Estimates, from a fitted model

# ML-estimated bandgap [electron volts]; ML-estimated hardness [GPa]
SrS₀.₈O₀.₂: 4.03 2.7
CsEr2Br7: 5.08 0.64
N₆Sc₂Zr₃: 1.74 19
Ga0.2Bi1.8Se3: 0.66 1.2
CsGeS₄Y: 3.26 2.2
Ga₂K₂Se₆Sn: 2.01 1.6
Sr₀.₉Pb₀.₁S: 3.22 2.3
Eu₀.₉₈Sr₀.₀₂ZrS₃: 1.12 3.2